# Estimates from a network trained on simulations

Q: What does ML-r2SCAN+rVV10 give for a-AlSiZrON (17.3 at.% Al, 16.9 at.% Si, 2.6 at.% Zr, 60.1 at.% O and 3.2 at.% N) (remark: a learned potential made the glass)?
A: The mass density ρ_m is 2.89 g/cm³.

Task: estimate the ML-r2SCAN+rVV10 result for amorphous barium germanium oxide (Ge/(Ba+Ge) = 0.4) (remark: a learned potential made the glass).
Answer: mass density ρ_m 5.16 g/cm³

Q: What does ML-r2SCAN+rVV10 give for amorphous Sn64Zn20Ga16 oxide (remark: a learned potential made the glass)?
A: The mass density ρ_m is 6.29 g/cm³.

Task: estimate the ML-r2SCAN+rVV10 result for amorphous phosphorus sodium silicon oxide (Na/(P+Na+Si) = 0.15, Si/(P+Na+Si) = 0.13) (remark: a learned potential made the glass).
Answer: mass density ρ_m 2.51 g/cm³

Q: What does ML-r2SCAN+rVV10 give for a-W–Se (9 at.% W and 91 at.% Se) (remark: a learned potential made the glass)?
A: The mass density ρ_m is 4.51 g/cm³.

Task: estimate the ML-r2SCAN+rVV10 result for amorphous Ti76Se19Ta5 oxide (remark: a learned potential made the glass).
Answer: mass density ρ_m 4.24 g/cm³

Q: What does ML-r2SCAN+rVV10 give for amorphous Sn37S63 (remark: a learned potential made the glass)?
A: The mass density ρ_m is 4.14 g/cm³.

Q: What does ML-r²SCAN give for amorphous Mo71B14Ta8Ni7 (remark: a learned potential made the glass)?
A: The mass density ρ_m is 10.15 g/cm³.

Q: What does ML-r2SCAN+rVV10 give for amorphous Hf51Si25Al24 oxynitride with 50% N (remark: a learned potential made the glass)?
A: The mass density ρ_m is 7.00 g/cm³.

Task: estimate the ML-r2SCAN+rVV10 result for amorphous Sn32Se30S38 (remark: a learned potential made the glass).
Answer: mass density ρ_m 4.37 g/cm³

Q: What does ML-r2SCAN+rVV10 give for amorphous hafnium titanium aluminum silicon oxide (Ti/(Hf+Ti+Al+Si) = 0.28, Al/(Hf+Ti+Al+Si) = 0.17, Si/(Hf+Ti+Al+Si) = 0.17) (remark: a learned potential made the glass)?
A: The mass density ρ_m is 5.77 g/cm³.

Q: What does ML-r2SCAN+rVV10 give for amorphous tin hafnium lanthanum oxide (Hf/(Sn+Hf+La) = 0.34, La/(Sn+Hf+La) = 0.16) (remark: a learned potential made the glass)?
A: The mass density ρ_m is 7.42 g/cm³.

Q: What does ML-r2SCAN+rVV10 give for amorphous hafnium aluminum niobium oxide (Al/(Hf+Al+Nb) = 0.25, Nb/(Hf+Al+Nb) = 0.24) (remark: a learned potential made the glass)?
A: The mass density ρ_m is 6.91 g/cm³.

Task: estimate the ML-r2SCAN+rVV10 result for a-Ge–As–Se–S (15 at.% Ge, 41 at.% As, 14 at.% Se and 30 at.% S) (remark: a learned potential made the glass).
Answer: mass density ρ_m 3.81 g/cm³

Task: estimate the ML-r2SCAN+rVV10 result for amorphous silicon yttrium aluminum oxide (Y/(Si+Y+Al) = 0.06, Al/(Si+Y+Al) = 0.05) (remark: a learned potential made the glass).
Answer: mass density ρ_m 2.41 g/cm³

Q: What does ML-r2SCAN+rVV10 give for amorphous Al56Mg27Si9Zr8 oxide (remark: a learned potential made the glass)?
A: The mass density ρ_m is 3.24 g/cm³.

Task: estimate the ML-r2SCAN+rVV10 result for a-As–Sb (55 at.% As and 45 at.% Sb) (remark: a learned potential made the glass).
Answer: mass density ρ_m 5.68 g/cm³

Q: What does ML-r2SCAN+rVV10 give for amorphous silicon zirconium boron oxide (Zr/(Si+Zr+B) = 0.26, B/(Si+Zr+B) = 0.2) (remark: a learned potential made the glass)?
A: The mass density ρ_m is 2.93 g/cm³.

Q: What does ML-r2SCAN+rVV10 give for amorphous zinc silicon tin oxide (Si/(Zn+Si+Sn) = 0.21, Sn/(Zn+Si+Sn) = 0.15) (remark: a learned potential made the glass)?
A: The mass density ρ_m is 5.02 g/cm³.

Q: What does ML-r2SCAN+rVV10 give for amorphous hafnium tellurium tin titanium oxide (Hf₀.₄₉Te₀.₃₉Sn₀.₀₉Ti₀.₀₃O₂) (remark: a learned potential made the glass)?
A: The mass density ρ_m is 7.09 g/cm³.

Task: estimate the ML-r2SCAN+rVV10 result for a-BiON (44.3 at.% Bi, 34 at.% O and 21.7 at.% N) (remark: a learned potential made the glass).
Answer: mass density ρ_m 7.97 g/cm³

Q: What does ML-r²SCAN give for Co–Y–W amorphous alloy (83 at.% Co, 10 at.% Y and 7 at.% W) (remark: a learned potential made the glass)?
A: The mass density ρ_m is 9.00 g/cm³.

Task: estimate the ML-r2SCAN+rVV10 result for a-ZnMgBON (25.7 at.% Zn, 18 at.% Mg, 10.9 at.% B, 15.9 at.% O and 29.5 at.% N) (remark: a learned potential made the glass).
Answer: mass density ρ_m 3.93 g/cm³

Q: What does ML-r2SCAN+rVV10 give for a-SiAlON (33.3 at.% Si, 9.4 at.% Al, 10.9 at.% O and 46.5 at.% N) (remark: a learned potential made the glass)?
A: The mass density ρ_m is 3.00 g/cm³.